This document contains no calculations or measurements, only machine-learned estimates of what each named method would give. Some random noise has been added.

Estimated HSE06 predicts the association energy (energy released on pairing, with all species neutral) for the nearest-neighbour pair of substitutional Sb on the Zn site and one Sc atom in place of a host Zn atom in zinc-blende ZnS to be 0.64 eV.
We report the estimated HSE06 defect binding energy (pair and separate parts all uncharged, positive means bound) for the Si-on-Te substitution as a nearest neighbour of Ta at an interstitial site in zinc-blende ZnTe as about 2.9 eV.
In the estimated HSE06 description of Ta at a site normally held by Te and a single Zr adatom on neighbouring sites in monolayer MoTe2, the pair binding energy (neutral charge states, negative if unbound) is about 1.73 eV.
Within estimated HSE06, the neutral complex binding energy for the Sc_i defect and the Hf interstitial in adjacent positions in the wurtzite AlN lattice comes to -0.5 eV.
In estimated HSE06, the pair binding energy (energy of the isolated neutral defects minus that of the neutral pair) associated with Pt at a site normally held by Hf in the first coordination shell of one S atom in an interstitial position in HfSiO4 is 3.6 eV.
Here the binding energy (separated minus paired, all defects neutral) for an empty Al lattice site directly beside substitutional Na on the Al site in θ-Al2O3 is given by estimated HSE06 as 1.63 eV.
System: the 1NN complex of Sc at an interstitial site with a single S interstitial in Sc2O3; functional: estimated HSE06; binding energy (energy released when two neutral defects form a neutral pair): 4.68 eV.
This section concerns F at an interstitial site in the first coordination shell of Sn on the Zn sublattice in ZnSe, whose neutral-state binding energy in estimated HSE06 is 3.1 eV.
The estimated HSE06 prediction for the binding energy (neutral pair relative to its separate neutral parts, positive if bound) of GaSb (F-43m) containing Si occupying one Sb site and a single Pt interstitial as nearest neighbours is about 1.0 eV.
Note on a defect pair in BAs (F-43m) with Au on the B sublattice next to an interstitial H atom (remark: all defects neutral): defect-defect binding energy with estimated HSE06 is about 2.0 eV.
For the pair binding strength (energy by which the neutral pair lies below its separate neutral constituents) for Ba substituting for Ga adjacent to an interstitial Ta atom in wurtzite GaN, the estimated HSE06 value is 3.4 eV.
Our estimated HSE06 estimate of the defect-defect binding energy for the nearest-neighbour pair of substitutional Si on the Be site and Li substituting for Be in BeO (remark: all defects neutral) is 7.91 eV.
Based on estimated HSE06, the binding energy (energy released when two neutral defects form a neutral pair) for one W atom in an interstitial position and an interstitial Cr atom on neighbouring sites in zinc-blende CdTe is estimated at about 3.60 eV.
For a defect pair in TiO2 (P42/mnm) with the Te-on-O substitution next to Bi on the Ti sublattice, the pair binding energy (neutral charge states, negative if unbound) at the estimated HSE06 level of theory is 0.6 eV.
Going by estimated HSE06, the pair binding strength (energy by which the neutral pair lies below its separate neutral constituents) for one Mn atom in place of a host Al atom with the Ni_i defect as its nearest neighbour in zinc-blende AlAs should be 1.0 eV.
We consider a defect pair in zircon, ZrSiO4 with an extra Mo atom between lattice sites next to one Mn atom in an interstitial position, for which the estimated HSE06 defect binding energy (pair and separate parts all uncharged, positive means bound) is about 0.74 eV.
The estimated HSE06 value of the pair binding energy for As occupying one W site next to the Sb-on-W substitution in monolayer WS2 (remark: all defects neutral) is about 1.2 eV.
The estimated HSE06 result for the neutral-pair binding energy of the first-neighbour pair formed by a single Au interstitial and C at a site normally held by N in BN (P63/mmc) is 2.6 eV.
